{"formula": "amorphous Ga0.6Ti0.4O1.46N0.16 on GaN", "xc": "ML-r2SCAN with hybrid band edges", "remark": "a learned potential made the glass; this method failed a lab check", "conduction-edge offset (Ga0.6Ti0.4O1.46N0.16 relative to GaN) [eV]": 1.0}
{"formula": "amorphous CaO on 4H-SiC", "xc": "ML-r2SCAN with hybrid band edges", "remark": "a learned potential made the glass; this method failed a lab check", "conduction-edge offset (CaO relative to 4H-SiC) [eV]": -0.6}
{"formula": "amorphous SrSiO3 on 4H-SiC", "xc": "ML-r2SCAN with hybrid band edges", "remark": "a learned potential made the glass; this method failed a lab check", "conduction-edge offset (SrSiO3 relative to 4H-SiC) [eV]": 1.4}
{"formula": "amorphous Al0.7Nb0.3O1.8 on GaN", "xc": "ML-r2SCAN with hybrid band edges", "remark": "a learned potential made the glass; this method failed a lab check", "conduction-edge offset (Al0.7Nb0.3O1.8 relative to GaN) [eV]": 1.7}
{"formula": "amorphous Hf0.9Be0.1O1.9 on GaN", "xc": "ML-r2SCAN with hybrid band edges", "remark": "a learned potential made the glass; this method failed a lab check", "conduction-edge offset (Hf0.9Be0.1O1.9 relative to GaN) [eV]": 1.9}
{"formula": "P2Zr2O9/GaN stack", "xc": "ML-r2SCAN with hybrid band edges", "remark": "a learned potential made the glass; this method failed a lab check", "conduction-edge offset (P2Zr2O9 relative to GaN) [eV]": 2.8}
{"formula": "amorphous BeO on SiGe3", "xc": "ML-r2SCAN with hybrid band edges", "remark": "a learned potential made the glass; this method failed a lab check", "conduction-edge offset (BeO relative to SiGe3) [eV]": 3.9}
{"formula": "amorphous Sc0.8B0.2O1.5 on InAlAs2", "xc": "ML-r2SCAN with hybrid band edges", "remark": "a learned potential made the glass; this method failed a lab check", "conduction-edge offset (Sc0.8B0.2O1.5 relative to InAlAs2) [eV]": 2.0}
{"formula": "Al0.7Sc0.3O1.29P0.14/4H-SiC stack", "xc": "ML-r2SCAN with hybrid band edges", "remark": "a learned potential made the glass; this method failed a lab check", "conduction-edge offset (Al0.7Sc0.3O1.29P0.14 relative to 4H-SiC) [eV]": 1.3}
{"formula": "Ca0.6Nd0.4O1.2/GaN stack", "xc": "ML-r2SCAN with hybrid band edges", "remark": "a learned potential made the glass; this method failed a lab check; 4f levels left out", "conduction-edge offset (Ca0.6Nd0.4O1.2 relative to GaN) [eV]": 1.2}
{"formula": "Al0.9Sm0.1O1.5/4H-SiC stack", "xc": "ML-r2SCAN with hybrid band edges", "remark": "a learned potential made the glass; this method failed a lab check; 4f levels left out", "conduction-edge offset (Al0.9Sm0.1O1.5 relative to 4H-SiC) [eV]": 1.0}
{"formula": "Al0.5Hf0.5N1.17/SiGe3 stack", "xc": "ML-r2SCAN with hybrid band edges", "remark": "a learned potential made the glass; this method failed a lab check", "conduction-edge offset (Al0.5Hf0.5N1.17 relative to SiGe3) [eV]": 1.1}
{"formula": "Zr0.7Y0.3O1.85/GaN stack", "xc": "ML-r2SCAN with hybrid band edges", "remark": "a learned potential made the glass; this method failed a lab check", "conduction-edge offset (Zr0.7Y0.3O1.85 relative to GaN) [eV]": 1.4}
{"formula": "Co0.9Nb0.1O1.6/1L-MoS2 stack", "xc": "ML-r2SCAN with hybrid band edges", "remark": "a learned potential made the glass; this method failed a lab check", "conduction-edge offset (Co0.9Nb0.1O1.6 relative to MoS2) [eV]": 0.8}
{"formula": "Sc0.8Zr0.2O1.6/In2AsP stack", "xc": "ML-r2SCAN with hybrid band edges", "remark": "a learned potential made the glass; this method failed a lab check", "conduction-edge offset (Sc0.8Zr0.2O1.6 relative to In2AsP) [eV]": 2.9}
{"formula": "P0.5Sc0.5O1.22N0.52/SiGe stack", "xc": "ML-r2SCAN with hybrid band edges", "remark": "a learned potential made the glass; this method failed a lab check", "conduction-edge offset (P0.5Sc0.5O1.22N0.52 relative to SiGe) [eV]": 2.6}
{"formula": "Lu0.6Ge0.4O1.7/4H-SiC stack", "xc": "ML-r2SCAN with hybrid band edges", "remark": "a learned potential made the glass; this method failed a lab check", "conduction-edge offset (Lu0.6Ge0.4O1.7 relative to 4H-SiC) [eV]": 0.2}
{"formula": "amorphous Ti0.6Al0.4O1.31N0.33 on 4H-SiC", "xc": "ML-r2SCAN with hybrid band edges", "remark": "a learned potential made the glass; this method failed a lab check", "conduction-edge offset (Ti0.6Al0.4O1.31N0.33 relative to 4H-SiC) [eV]": -0.5}
{"formula": "Al0.6B0.4O1.5/4H-SiC stack", "xc": "ML-r2SCAN with hybrid band edges", "remark": "a learned potential made the glass; this method failed a lab check", "conduction-edge offset (Al0.6B0.4O1.5 relative to 4H-SiC) [eV]": 1.7}
{"formula": "amorphous AlScO3 on InGaAs2", "xc": "ML-r2SCAN with hybrid band edges", "remark": "a learned potential made the glass; this method failed a lab check", "conduction-edge offset (AlScO3 relative to InGaAs2) [eV]": 3.1}
{"formula": "amorphous Ti0.8B0.2O1.9 on 4H-SiC", "xc": "ML-r2SCAN with hybrid band edges", "remark": "a learned potential made the glass; this method failed a lab check", "conduction-edge offset (Ti0.8B0.2O1.9 relative to 4H-SiC) [eV]": -0.2}
{"formula": "Ba0.8Ga0.2O1.1/4H-SiC stack", "xc": "ML-r2SCAN with hybrid band edges", "remark": "a learned potential made the glass; this method failed a lab check", "conduction-edge offset (Ba0.8Ga0.2O1.1 relative to 4H-SiC) [eV]": -0.2}
{"formula": "amorphous Ge0.6B0.4O1.8 on 4H-SiC", "xc": "ML-r2SCAN with hybrid band edges", "remark": "a learned potential made the glass; this method failed a lab check", "conduction-edge offset (Ge0.6B0.4O1.8 relative to 4H-SiC) [eV]": 1.1}
{"formula": "Ba0.9Al0.1O1.05/Si stack", "xc": "ML-r2SCAN with hybrid band edges", "remark": "a learned potential made the glass; this method failed a lab check", "conduction-edge offset (Ba0.9Al0.1O1.05 relative to Si) [eV]": 0.9}
{"formula": "Hf0.7La0.3O1.85/4H-SiC stack", "xc": "ML-r2SCAN with hybrid band edges", "remark": "a learned potential made the glass; this method failed a lab check", "conduction-edge offset (Hf0.7La0.3O1.85 relative to 4H-SiC) [eV]": 0.7}
{"formula": "Y2Ti2O7/SiGe3 stack", "xc": "ML-r2SCAN with hybrid band edges", "remark": "a learned potential made the glass; this method failed a lab check", "conduction-edge offset (Y2Ti2O7 relative to SiGe3) [eV]": 1.5}
{"formula": "amorphous Ti1O1.71N0.19 on Si", "xc": "ML-r2SCAN with hybrid band edges", "remark": "a learned potential made the glass; this method failed a lab check", "conduction-edge offset (Ti1O1.71N0.19 relative to Si) [eV]": -0.1}
{"formula": "amorphous Ta0.6B0.4O2.1 on monolayer MoS2", "xc": "ML-r2SCAN with hybrid band edges", "remark": "a learned potential made the glass; this method failed a lab check", "conduction-edge offset (Ta0.6B0.4O2.1 relative to MoS2) [eV]": 1.3}
{"formula": "Sm0.7Al0.3O1.5/4H-SiC stack", "xc": "ML-r2SCAN with hybrid band edges", "remark": "a learned potential made the glass; this method failed a lab check; 4f levels left out", "conduction-edge offset (Sm0.7Al0.3O1.5 relative to 4H-SiC) [eV]": 0.3}
{"formula": "amorphous Al0.6Ta0.4O1.63N0.18 on InP", "xc": "ML-r2SCAN with hybrid band edges", "remark": "a learned potential made the glass; this method failed a lab check", "conduction-edge offset (Al0.6Ta0.4O1.63N0.18 relative to InP) [eV]": 2.2}
{"formula": "Y0.7Pr0.3O1.5/3C-SiC stack", "xc": "ML-r2SCAN with hybrid band edges", "remark": "a learned potential made the glass; this method failed a lab check; 4f levels left out", "conduction-edge offset (Y0.7Pr0.3O1.5 relative to 3C-SiC) [eV]": 2.7}
{"formula": "Sm0.9Ge0.1O1.09N0.27/GaAs stack", "xc": "ML-r2SCAN with hybrid band edges", "remark": "a learned potential made the glass; this method failed a lab check; 4f levels left out", "conduction-edge offset (Sm0.9Ge0.1O1.09N0.27 relative to GaAs) [eV]": 1.4}